formula	space group	method	result
BaSeO₄	I4₁/a, no. 88	ML-r2SCAN	formation energy -1.82 eV atom⁻¹
a-TeS₉	-	an ML model of a learned potential	volumetric mass density 2.47 g/cc